Learned estimates of DFT results for materials that may not exist (not simulated directly):

According to ML-r2SCAN0, baria (BaO) (space group P6_3/mmc) has a low-frequency dielectric constant of 21.8.

According to ML-r2SCAN and HSE06, CaGaAlSe4 (space group I-4) has a low-frequency dielectric constant of 10.4.

According to ML-r2SCAN meta-GGA, C11H7NO2 (space group P-1) has a low-frequency dielectric constant of 4.35.

At the ML-r2SCAN and r2SCAN+rVV10 level, RbBeScTe3 (space group Cmcm) shows a low-frequency dielectric constant of 13.2.

According to ML-r2SCAN meta-GGA, Rb2Co2PaO6 (space group Cm) has a low-frequency dielectric constant of 13.4.

At the ML-r2SCAN meta-GGA level, Cu2InAlSe4 (space group I-42m) shows a low-frequency dielectric constant of 11.3.

According to ML-r2SCAN meta-GGA, Pr2TeF4 (space group R-3m) has a low-frequency dielectric constant of 14.7.

At the ML-r2SCAN+rVV10 and HSE06 level, CH5MnO4P (space group Pnma) shows a low-frequency dielectric constant of 5.21.

According to ML-r2SCAN meta-GGA, CaSnGeO5 (space group Cc) has a low-frequency dielectric constant of 12.7.

According to ML-r2SCAN+U and HSE06, Mg2Cr2O7 (space group C2/m) has a low-frequency dielectric constant of 14.3.

According to ML-r2SCAN meta-GGA, MgSb2 (space group P21/c) has a low-frequency dielectric constant of 11.9.

At the ML-PBE0 level, Na2MgHf(PO4)2(SO4) (space group Cc) shows a low-frequency dielectric constant of 8.6.